| compound | functional | remark | result |
|---|---|---|---|
| AlGaAs₂(100) [zincblende (110)]/ScNbO₄(110) stack | ML-r2SCAN+rVV10 with HSE06 band edges | - | valence band discontinuity ΔEv (positive if higher in AlGaAs₂) 3.82 eV |
| Cu₃NbS₄(110)/PbS(100) stack | ML-r2SCAN+rVV10 with HSE06 band edges | - | valence band discontinuity ΔEv (positive if higher in Cu₃NbS₄) -0.68 eV |
| AgBr(100)/Y₂O₃(110) stack | ML-r2SCAN+rVV10 with HSE06 band edges | - | valence band discontinuity ΔEv (positive if higher in AgBr) 1.68 eV |
| Pm-3m K3OI(100) on I4/mmm K2HgO2(001) | ML-r2SCAN+rVV10 with HSE06 band edges | - | valence band discontinuity ΔEv (positive if higher in K₃OI) 1.31 eV |
| InGaO₃(101̄2)/RbHoO₂(101̄1) stack, lattice match 4 | ML-r2SCAN+rVV10 with HSE06 band edges | 4f levels left out | valence band discontinuity ΔEv (positive if higher in InGaO₃) -1.24 eV |
| I41/amd YPO4(110) on I-42d AgGaTe2(103) | ML-r2SCAN+rVV10 with HSE06 band edges | - | valence band discontinuity ΔEv (positive if higher in YPO₄) -3.98 eV |
| CaSe(100)/CuGaS₂(101) stack | ML-r2SCAN+rVV10 with HSE06 band edges | - | valence band discontinuity ΔEv (positive if higher in CaSe) -0.20 eV |
| InSb(110)/TaON(100) stack, lattice match 2 | ML-r2SCAN+rVV10 with HSE06 band edges | - | valence band discontinuity ΔEv (positive if higher in InSb) 2.60 eV |
| Fm-3m NaF(100) on Pm-3m BaSnO3(110) | ML-r2SCAN+rVV10 with HSE06 band edges | - | valence band discontinuity ΔEv (positive if higher in NaF) -2.24 eV |
| GaAs(110)/PbSe(100) stack | ML-r2SCAN+rVV10 with HSE06 band edges | - | valence band discontinuity ΔEv (positive if higher in GaAs) -0.05 eV |
| LaSeF(0001)/rhombohedral InSe(0001) stack | ML-r2SCAN+rVV10 with HSE06 band edges | - | valence band discontinuity ΔEv (positive if higher in LaSeF) 0.86 eV |
| MgNb₂O₆(100)/rhombohedral Al₂O₃(0001) stack | ML-r2SCAN+rVV10 with HSE06 band edges | - | valence band discontinuity ΔEv (positive if higher in MgNb₂O₆) -0.79 eV |
| c-BN(110)/BaF₂(110) stack | ML-r2SCAN+rVV10 with HSE06 band edges | - | valence band discontinuity ΔEv (positive if higher in BN) 3.21 eV |
| P-3m1 MgO2H2(0001) on F-43m InAs(110) | ML-r2SCAN+rVV10 with HSE06 band edges | - | valence band discontinuity ΔEv (positive if higher in MgO₂H₂) -0.73 eV |
| NaTmS₂(101̄4)/CuPN₂(110) stack | ML-r2SCAN+rVV10 with HSE06 band edges | 4f levels left out | valence band discontinuity ΔEv (positive if higher in NaTmS₂) -0.44 eV |
| I-42d MgGeP2(001) on P-3m1 La2O2S(01-11) | ML-r2SCAN+rVV10 with HSE06 band edges | - | valence band discontinuity ΔEv (positive if higher in MgGeP₂) 1.63 eV |
| SrCN₂(112̄0)/La₂Si₂O₇(011) stack | ML-r2SCAN+rVV10 with HSE06 band edges | - | valence band discontinuity ΔEv (positive if higher in SrCN₂) 1.61 eV |
| RbCl(100)/NiCl₂(0001) stack | ML-r2SCAN+rVV10 with HSE06 band edges | - | valence band discontinuity ΔEv (positive if higher in RbCl) 1.13 eV |
| hexagonal ZnS(101̄0) [4H polytype]/hexagonal Si₃N₄(0001) stack | ML-r2SCAN+rVV10 with HSE06 band edges | - | valence band discontinuity ΔEv (positive if higher in ZnS) -0.31 eV |
| CaO(100)/SiGe(110) stack | ML-r2SCAN+rVV10 with HSE06 band edges | - | valence band discontinuity ΔEv (positive if higher in CaO) -2.77 eV |
| hexagonal Si₃N₄(101̄0)/PbS(100) stack, lattice match 2 | ML-r2SCAN+rVV10 with HSE06 band edges | - | valence band discontinuity ΔEv (positive if higher in Si₃N₄) -1.79 eV |
| Ba₂ZnN₂(001)/BaS(100) stack | ML-r2SCAN+rVV10 with HSE06 band edges | - | valence band discontinuity ΔEv (positive if higher in Ba₂ZnN₂) 1.42 eV |
| MgAl₂O₄(100)/cubic C(111) stack | ML-r2SCAN+rVV10 with HSE06 band edges | - | valence band discontinuity ΔEv (positive if higher in MgAl₂O₄) -2.09 eV |
| KH(100)/NaBr(100) stack | ML-r2SCAN+rVV10 with HSE06 band edges | - | valence band discontinuity ΔEv (positive if higher in KH) 1.27 eV |
| Pnna BiTaO4(010) on Pn-3m Cu2O(110) | ML-r2SCAN+rVV10 with HSE06 band edges | - | valence band discontinuity ΔEv (positive if higher in BiTaO₄) -2.09 eV |
| RbHoO₂(101̄4)/La₂TiO₅(100) stack | ML-r2SCAN+rVV10 with HSE06 band edges | 4f levels left out | valence band discontinuity ΔEv (positive if higher in RbHoO₂) 0.38 eV |
| Cs₂HgO₂(110)/ZnSe(100) stack | ML-r2SCAN+rVV10 with HSE06 band edges | - | valence band discontinuity ΔEv (positive if higher in Cs₂HgO₂) -1.06 eV |
| KBr(110)/WSe₂(0001) stack | ML-r2SCAN+rVV10 with HSE06 band edges | - | valence band discontinuity ΔEv (positive if higher in KBr) -1.61 eV |
| NdOCl(001)/TlErS₂(0001) stack | ML-r2SCAN+rVV10 with HSE06 band edges | 4f levels left out | valence band discontinuity ΔEv (positive if higher in NdOCl) -3.93 eV |
| K₂HgO₂(001)/SnO₂(100) stack, lattice match 2 | ML-r2SCAN+rVV10 with HSE06 band edges | - | valence band discontinuity ΔEv (positive if higher in K₂HgO₂) 2.73 eV |
| ZnSe₂(100)/SrZn₂P₂(0001) stack | ML-r2SCAN+rVV10 with HSE06 band edges | - | valence band discontinuity ΔEv (positive if higher in ZnSe₂) -0.44 eV |
| R-3m RbLaO2(0001) on P63/mmc GaSe(0001) | ML-r2SCAN+rVV10 with HSE06 band edges | - | valence band discontinuity ΔEv (positive if higher in RbLaO₂) 0.95 eV |